Estimates, from a fitted model

# ML-estimated heat of formation [eV per atom]; ML-estimated modulus of rigidity [GPa]; ML-estimated bulk modulus [GPa]; ML-estimated thermal conductivity k [W/(m K)]; ML-estimated modulus of elasticity [GPa]
LaAl3Ni is -0.60 51 85 24.0 131
Hf2ZrSb4 is -0.73 53 92 6.4 133
K5AuSe12 is -0.66 9.8 19.1 0.65 24.9
Pm2Cu2Se5 is -1.32 30.4 72 1.18 78
HgCrO4 is -1.23 16.9 54 2.17 44.7
Ni10Sn7 is -0.30 60 139 22.3 162
orthorhombic AgPd2 [#62] is -0.05 44.5 161 90 127
GdBi3Se6 is -0.73 21.0 46.0 0.75 53
Co2CrGe is -0.22 87 206 15.2 229
CrO4S is -1.83 51 61 6.0 122
SbS5 is -0.10 8.7 12.2 1.54 21.2
La2InN3 [C2/c] is -1.14 56 113 3.33 143
Tm3AsS3 is -2.10 42.4 71 2.40 104
HgRh is 0.00 49.2 156 63 131
KRbO is -1.24 11.1 29.7 1.47 29.4
Fe(SbSe2)2 is -0.30 13.8 32.1 1.29 35.4
BaWO3 is -2.59 91 189 42.8 230
SrZnSe2 is -1.53 25.0 48.4 1.25 64
NaSmF4 is -3.99 32.0 70 3.86 81
Ag6Bi4S9 is -0.24 17.0 49.5 0.403 43.7
Ga3Pd2 is -0.62 46.1 124 52 128
cubic HgPb [#221] is -0.05 6.5 36.8 35.1 17.8
AgF3Sr is -2.89 22.1 63 1.19 57
cubic LiCs2BiCl6 [#225] is -1.77 10.7 20.5 0.396 26.7